Estimated by a model fitted to DFT

According to ML-HSE06, In on Si's site next to Mg on Ge's site in SiGe, ordered as zinc blende (the real alloy is random) has an association energy for In_Si(-1) + Mg_Ge(0) + h⁺ → In_Si–Mg_Ge(0) of 0.82 eV.

According to surrogate r2SCAN, Ca hopping via vacancies in GaP (space group F-43m) (zinc-blende, on Ga's site, paired with a vacancy of Ga, charge -4) has a migration barrier of 2.18 eV.

According to surrogate HSE06, the Cd_B-V_N complex in BN (space group F-43m) (remark: shallow levels aren't counted) has a ε(0/-1) referenced to the valence band edge of 4.8 eV.

At the ML-HSE06 level, the 1NN complex of the V_In defect with the Ga-on-P substitution in zinc-blende InP shows a binding energy (positive if they attract) (Ga_P(+2) + v_In(0) → Ga_P–v_In(+2)) of 3.56 eV.

According to estimated HSE06, the F-on-Si substitution in the first coordination shell of a single O atom replacing C in 4H-SiC (remark: shallow levels aren't counted) has a +2/+1 ionization level above the VBM of 0.69 eV.

At the ML-predicted HSE06 level, a complex of Si at a Ga site and interstitial Co in hexagonal GaN shows a binding energy evaluated at mid-gap of -0.51 eV.

At the ML-predicted r2SCAN level, interstitially diffusing Ga in the +3 charge state in ZnTe (zinc-blende) shows a rate-limiting migration barrier of 0.99 eV.

According to ML-estimated HSE06, Li on Si's site next to interstitial F in α-quartz SiO2 has a binding energy (positive if they attract) (Li_Si(+1) + F_i(+1) → Li_Si–F_i(+2)) of 1.55 eV.

At the ML-HSE06 level, the 1NN complex of a single O vacancy with substitutional Si on the Ti site in rutile (TiO2) shows a defect-pair binding energy for Si_Ti(0) + v_O(+1) → Si_Ti–v_O(+1) of -0.02 eV.

At the estimated HSE06 level, the nearest-neighbour pair of an extra N atom between lattice sites and a single Al vacancy in cubic AlAs (remark: shallow levels aren't counted) shows a +1/0 ionization level above the VBM of 0.23 eV.

At the surrogate HSE06 level, Al on La's site next to interstitial Fe in hexagonal La2O3 shows a binding energy (positive if they attract) (Al_La(0) + Fe_i(+1) → Al_La–Fe_i(+1)) of 0.63 eV.

At the estimated HSE06 level, a B_Hf substitution next to a F atom at an interstitial site in monoclinic HfO2 shows a binding energy of the pair in charge state -4 of 0.03 eV.

At the surrogate r2SCAN level, migration of interstitial Ga in HfSiO4 (space group I41/amd) (zircon-type, charge -1) shows a migration barrier of 0.49 eV.

According to surrogate HSE06, interstitially diffusing S in the +2 charge state in C (space group Fd-3m) (diamond-cubic) has a migration barrier of 2.27 eV.

According to estimated HSE06, a single Zr atom replacing In with substitutional B on the In site as its nearest neighbour in InGaZnO4 (space group P2/m) (an ordered alloy) has a pair binding energy for a Fermi level at the conduction band's bottom of 0.23 eV.

At the surrogate HSE06 level, the Ti_Zn-Na_i complex in zinc-blende ZnS shows a complex binding energy, Ti_Zn(+2) + Na_i(+1) → Ti_Zn–Na_i(+3) of -0.87 eV.

According to ML-predicted HSE06, a Li_i interstitial beside interstitial Cr in β-Ga2O3 (remark: shallow levels aren't counted) has a +3/+2 thermodynamic level (from VBM) of 2.45 eV.

According to estimated HSE06, the interstitial Cr atom in charge state +2 in wurtzite AlN has a migration enthalpy of 2.43 eV.

At the ML-HSE06 level, a nearest-neighbor pair of a F_N substitution and an Al atom occupying a Si site in orthorhombic Si2N2O shows an association energy for Al_Si(-1) + F_N(+2) → Al_Si–F_N(+1) of 2.39 eV.

According to ML-predicted HSE06, La on Zr's site next to Mn on Zr's site in monoclinic ZrO2 (remark: shallow levels aren't counted) has a transition level for -1/-2 relative to the VBM of 2.14 eV.

At the ML-HSE06 level, sodium in place of one tungsten atom next to oxygen on the sulfur site in bulk 2H-WS2 shows a E_B (neutral) of 1.15 eV.

At the surrogate HSE06 level, an extra, interstitial Ni atom beside Cu at a Zn site in B4 ZnO (remark: shallow levels aren't counted) shows a ε(+2/+1) referenced to the valence band edge of 0.82 eV.

According to ML-HSE06, the In_Ga-Si_As complex in zinc-blende GaAs (space group F-43m) has a binding energy (positive if they attract) (Fermi level at the valence band's top) of -0.04 eV.

According to ML-estimated HSE06, a complex of a Nb_Si substitution and silicon in place of one nitrogen atom in β-Si3N4 (space group P63/m) has a binding energy for Nb_Si(-3) + Si_N(-1) → Nb_Si–Si_N(-4) of 0.81 eV.